Machine-learning estimates, not calculations

[surrogate r²SCAN+rVV10] AgCu2PS4 (010) [Pmn2_1] on top of potassium fluoride (100) [Fm-3m]: ideal work of separation (W_sep) = 0.26 J/m²
[surrogate r²SCAN+rVV10] Pm-3m Ni3Si(100) on Fm-3m ZrC(100): ideal work of separation (W_sep) = 3.63 J/m²
[surrogate r²SCAN+rVV10] platinum tetrafluoride (010) [Fdd2] on top of Mg2PN3 (100) [Cmc2_1]: ideal work of separation (W_sep) = 2.04 J/m²
[surrogate r²SCAN+rVV10] TiRe (110) [Pm-3m] on top of nickel monoboride (010) [Cmcm]: ideal work of separation (W_sep) = 5.24 J/m²
[surrogate r²SCAN+rVV10] tantalum (110) [Im-3m] on top of indium (101) [I4/mmm]: ideal work of separation (W_sep) = 2.82 J/m²
[surrogate r²SCAN+rVV10] Cu3Al (021) [Pmmn] on top of discandium carbide (01-11) [P-3m1]: ideal work of separation (W_sep) = 2.54 J/m²
[surrogate r²SCAN+rVV10] Fm-3m Ni(110) on I-42d ZnSnSb2(110) (remark: this method failed a lab check: work of separation): ideal work of separation (W_sep) = 2.9 J/m²
[surrogate r²SCAN+rVV10] I4/mcm Ta2Ni(101) on Pnma Pt3Ge2(001): ideal work of separation (W_sep) = 4.53 J/m²
[surrogate r²SCAN+rVV10] diiron boride (211) [I4/mcm] on top of MgAg (110) [Pm-3m]: ideal work of separation (W_sep) = 2.54 J/m²
[surrogate r²SCAN+rVV10] Nb4O5 (100) [P4_2/nmc] on top of bismuth oxybromide (001) [P4/nmm] (remark: this method failed a lab check: work of separation): ideal work of separation (W_sep) = 0.75 J/m²
[surrogate r²SCAN+rVV10] thorium oxytelluride (001) [P4/nmm] on top of KSnAs (10-10) [P6_3mc]: ideal work of separation (W_sep) = 0.45 J/m²
[surrogate r²SCAN+rVV10] titanium monosilicide (210) [Pnma] on top of LuPd (110) [Pm-3m]: ideal work of separation (W_sep) = 2.46 J/m²
[surrogate r²SCAN+rVV10] Ba3SnO (110) [Pm-3m] on top of aluminum arsenide (100) [F-43m] (remark: this method failed a lab check: work of separation): ideal work of separation (W_sep) = 1.29 J/m²
[surrogate r²SCAN+rVV10] hafnium (0001) [P6_3/mmc] on top of HoTl (110) [Pm-3m]: ideal work of separation (W_sep) = 2.82 J/m²
[surrogate r²SCAN+rVV10] CaTi2O4 (010) [Cmcm] on top of molybdenum diphosphide (010) [Cmc2_1]: ideal work of separation (W_sep) = 1.85 J/m²
[surrogate r²SCAN+rVV10] LiZn (111) [Fd-3m] on top of copper zinc germanium sulfide (001) [I-42m] (remark: this method failed a lab check: work of separation): ideal work of separation (W_sep) = 1.5 J/m²
[surrogate r²SCAN+rVV10] I41md TaP(001) on Pnma HfSi(001): ideal work of separation (W_sep) = 4.08 J/m²
[surrogate r²SCAN+rVV10] alumina (100) [C2/m] on top of Sr3As4 (110) [Fdd2]: ideal work of separation (W_sep) = 0.53 J/m²
[surrogate r²SCAN+rVV10] Al3Sc (111)–layered boron nitride-structured boron nitride (0001) interface (remark: this method failed its lab check): separation work = 0.33 J/m²
[surrogate r²SCAN+rVV10] Pm-3m ZrRh3(100) on R-3m AgScO2(01-12) (remark: this method failed a lab check: work of separation): ideal work of separation (W_sep) = 2.29 J/m²
[surrogate r²SCAN+rVV10] PtCoO2 (01-12) [R-3m] on top of potassium (110) [Im-3m]: ideal work of separation (W_sep) = 1.2 J/m²
[surrogate r²SCAN+rVV10] AuZn (100) [Pm-3m] on top of silver (110) [Fm-3m]: ideal work of separation (W_sep) = 2.27 J/m²
[surrogate r²SCAN+rVV10] CuAu3 (110) [Pm-3m] on top of strontium orthotitanate (110) [I4/mmm] (remark: this method failed a lab check: work of separation): ideal work of separation (W_sep) = 0.89 J/m²
[surrogate r²SCAN+rVV10] scandium phosphate (100) [I4_1/amd] on top of calcium bromide (010) [Pnnm]: ideal work of separation (W_sep) = 0.55 J/m²
[surrogate r²SCAN+rVV10] molybdenum monocarbide (10-10) [P-6m2] on top of bismuth selenide (0001) [R-3m] (remark: this method failed a lab check: work of separation): ideal work of separation (W_sep) = 0.47 J/m²
[surrogate r²SCAN+rVV10] palladium monosilicide (011) [Pnma] on top of Cs2Se3 (110) [Cmc2_1] (remark: this method failed a lab check: work of separation): ideal work of separation (W_sep) = 0.85 J/m²
[surrogate r²SCAN+rVV10] scandium monogermanide (111) [Cmcm] on top of 4H silicon carbide (11-20) (remark: this method failed a lab check: work of separation): ideal work of separation (W_sep) = 2.23 J/m²
[surrogate r²SCAN+rVV10] pentatantalum trisilicide (110) [I4/mcm] on top of nickel germanide (001) [Pnma]: ideal work of separation (W_sep) = 3.79 J/m²
[surrogate r²SCAN+rVV10] Cmmm Nb5B6(010) on P-6m2 MoC(10-10): ideal work of separation (W_sep) = 5.46 J/m²
[surrogate r²SCAN+rVV10] NbAu2 (10-10) [P6/mmm] on top of selenium (10-10) [P3_121] (remark: this method failed a lab check: work of separation): ideal work of separation (W_sep) = 3.08 J/m²
[surrogate r²SCAN+rVV10] Pm-3m TbZn(111) on R-3m KErTe2(10-14) (remark: this method failed a lab check: work of separation): ideal work of separation (W_sep) = 1.38 J/m²
[surrogate r²SCAN+rVV10] vanadium aluminum carbide (0001) [P6_3/mmc] on top of lanthanum oxychloride (001) [P4/nmm] (remark: this method failed a lab check: work of separation): ideal work of separation (W_sep) = 0.96 J/m²